ML-r²SCAN gives neutral Vac$_{Ba}$ in Ba$_{3}$Sn$_{5}$ intermetallic (space group No. 63) (Ba-rich limit) a formation energy before relaxation of 2.9 eV.